Predictions of a model fitted to DFT for materials that may not exist (not calculations)

| formula | symmetry | case | method | remark | result |
|---|---|---|---|---|---|
| Cr₃Fe₃Nb₂O₁₆ | No. 8 | Nb/Fe site exchange, charge: 0 | ML-r²SCAN+U | - | formation energy of a close antisite pair -0.01 eV |
| CuHf₂Ni₅P₃ | No. 63 | - | ML-DFT-r2SCAN | - | modulus of elasticity in shear 90 GPa |
| non-crystalline Se₀.₃₅Te₀.₃₃As₀.₂₄Si₀.₀₈ | - | - | ML-r²SCAN+D3 | a learned potential made the glass | estimated band gap (tail states excluded) 1.35 eV |
| non-crystalline Se₀.₅₅S₀.₂₂La₀.₁₇As₀.₀₆ | - | - | ML-DFT-r2SCAN | a learned potential made the glass | low-frequency dielectric constant 15.4 |
| Ba₂OSe | No. 62 | neutral O vacancy (V_O), O-rich | ML-DFT-r2SCAN | - | formation energy E_f 5.89 eV |
| amorphous Al59Zr32Hf9 oxide | - | - | ML-r²SCAN with HSE06's shift | a learned potential made the glass; this method failed a lab check | estimated optical band gap (Tauc) 5.47 eV |
| non-crystalline Hf₀.₄₆Si₀.₂₉La₀.₂₅O₁.₈₈ | - | - | ML-r²SCAN+rVV10 | a learned potential made the glass | Young modulus 100 GPa |
| Ba₄Co₃Sn | No. 25 | - | ML-DFT-r2SCAN | - | ħω_p 1.45 eV |
| Lu₂O₆W | No. 29 | neutral Lu vacancy (V_Lu), Lu-rich | ML-DFT-r2SCAN | - | formation energy E_f 13.57 eV |
| Fm-3m Pt(111) on Pnma YAlO3(100) | - | - | ML-r²SCAN+rVV10 with HSE06 band edges | this method failed a lab check | n-type Schottky barrier 3.90 eV |
| AlGaInSb₃ | No. 44 | Ge-for-Sb substitution (Ge_Sb), in the growth that favours it most | ML-r²SCAN+rVV10 with HSE06 band edges | further charges may be stable | E_form (EF at midgap) 0.12 eV |
| NaTaO3 | Pnma | interstitial Ni | an ML model of the study of a defect (r²SCAN, against HSE06's band edges) | further charges may be stable | formation energy of the defect with the Fermi level at mid-gap, under growth conditions that favour it 0.22 eV |
| non-crystalline lanthanum hafnium zirconium aluminum oxynitride (La₀.₃₁Hf₀.₂₅Zr₀.₂₃Al₀.₂₁O₁.₀₃₉N₀.₄₆₇) | - | - | ML-r²SCAN+rVV10 | a learned potential made the glass | Young modulus 115 GPa |
| AlAsMgS | No. 160 | Al on the Mg site (Al_Mg) | ML-r²SCAN with HSE06 band edges | further charges may be stable | (+/0) donor level above the valence band 2.48 eV |
| Al₂AuRh(001) | No. 67 | - | ML-DFT-r2SCAN | - | specific surface energy 1.43 J m-2 |
| Hf₃W/amorphous HfO₂ stack | - | - | ML-DFT-r2SCAN | a learned potential made the glass; this method failed a lab check | effective workfunction Φ_eff 3.49 eV |